Properties predicted by machine learning (not first-principles results).

* ScPS4 (I41/acd): ML-DFT-r2SCAN (remark: without LO-TO splitting) ω_max(Γ) 601 cm⁻¹
* LiCoPO4 (P-1): ML-r²SCAN+U (remark: without LO-TO splitting) ω_max(Γ) 1119 cm⁻¹
* monoclinic C₁₀H₇Br₅O₂ (Cc, no. 9): ML-r²SCAN+rVV10 (remark: without LO-TO splitting) ω_max(Γ) 3039 cm⁻¹
* rhombohedral ZnMn(SeO₄)₂ (R3̄, no. 148): ML-r²SCAN+U (remark: without LO-TO splitting) ω_max(Γ) 898 cm⁻¹
* rhombohedral Cu₂Ti₇O₁₆ (R3̄, no. 148): ML-DFT-r2SCAN (remark: without LO-TO splitting) ω_max(Γ) 796 cm⁻¹
* orthorhombic AgPtAlO₄ (Imma, no. 74): ML-DFT-r2SCAN (remark: without LO-TO splitting) ω_max(Γ) 690 cm⁻¹
* hexagonal Ni₄Sb₃Te₂ (P6̄m2, no. 187): ML-DFT-r2SCAN (remark: without LO-TO splitting) ω_max(Γ) 238 cm⁻¹
* AlV6S12 (Imm2): ML-r²SCAN+rVV10 (remark: without LO-TO splitting) ω_max(Γ) 480 cm⁻¹
* orthorhombic MgCaTe₂ (Cmc2₁, no. 36): ML-r²SCAN+rVV10 (remark: without LO-TO splitting) ω_max(Γ) 278 cm⁻¹
* rhombohedral Hf₂TeO₆ (R3̄, no. 148): ML-PBE0 (remark: without LO-TO splitting) ω_max(Γ) 738 cm⁻¹
* orthorhombic Rb₂PbS₃ (Cmc2₁, no. 36): ML-r²SCANh (remark: without LO-TO splitting) ω_max(Γ) 352 cm⁻¹
* PtInCr4S8 (F-43m): ML-DFT-r2SCAN (remark: without LO-TO splitting) ω_max(Γ) 383 cm⁻¹